Surrogate-model predictions for known or invented materials.

- SrScGa₄ (P6/mmm, hexagonal): ML-DFT (r2SCAN) magnetic moment per atom 0.000 Bohr magnetons per atom
- CaAg6Al4 (P-6m2): ML-DFT (r2SCAN) resistivity–mean free path product (ρλ) 12.7 ×10⁻¹⁶ Ω m²